Predictions of a model fitted to DFT for materials that may not exist (not first-principles results)

With ML-r2SCAN+rVV10, we obtain for Cc BiScO₃(010) grown on F-43m InSb(110) an interface dipole of 0.00 eV.
With ML-r2SCAN+rVV10, we obtain for P2₁/m TiS₃(10-1) grown on I4/mcm SrS₂(100) an interface dipole of 0.51 eV.
Calculations on Pm-3m ScF3(110) on Fd-3m Si(111), fit 4 with ML-r2SCAN+rVV10 yield an interface dipole of 0.86 eV.
With ML-r2SCAN+rVV10, we obtain for P4₂/mnm MoO₂(100) grown on Fd-3m C(111) an interface dipole of 0.69 eV.